A fitted model's guesses for possibly hypothetical materials (not calculations).

ML-r2SCAN gives GaPtY (space group No. 189) an elastic shear modulus of 39.6 GPa.
ML-r²SCAN+rVV10 predicts that ZnCdGe2Sb4 (space group No. 82) has a bulk modulus K of 51.6 GPa.
ML-r2SCAN gives HfY on amorphous Al2O3 (remark: a learned potential made the glass; this method failed a lab check) an effective work function (EWF) of 3.42 eV.
ML-r2SCAN gives RhInZrO5 (space group No. 143) a hole mass of 4.4 m0.
ML-r²SCAN+rVV10 gives amorphous Si83Y17 oxynitride with 39% N (remark: a learned potential made the glass) a Young's modulus of 129 GPa.
ML-RPBE gives InCo2Ba2(0001) surface (space group No. 164) a DFT (RPBE) adsorption energy for O* of -1.49 eV.
ML-r²SCAN with HSE06 band edges gives N on Se's site in Mg2SiSe4 (space group Pnma) (remark: further charges may be stable) a (0/-) defect level above the top of the valence band of 0.43 eV.
ML-HSE06 gives La–Si–Al–O–N glass (16.4 at.% La, 15.3 at.% Si, 6.5 at.% Al, 55.6 at.% O and 6.2 at.% N) (remark: a learned potential made the glass) an estimated band gap including tail states of 4.81 eV.